compound, functional, remark, Schottky barrier to the valence band [eV]
"film of Mo3B2(100) on Gd3NbO7(100), coincidence cell 2", ML-r2SCAN+rVV10 with HSE06 band edges, this method failed a lab check; 4f levels left out, 3.46
film of Sc3InN(100) on Ba4Ta2O9(0001), ML-r2SCAN+rVV10 with HSE06 band edges, this method failed a lab check, 4.46
"film of TaSi2(0001) on MgTe(10-10), coincidence cell 3", ML-r2SCAN+rVV10 with HSE06 band edges, this method failed a lab check, 1.55
film of YCu5(0001) on SrO(100), ML-r2SCAN+rVV10 with HSE06 band edges, this method failed a lab check, 3.46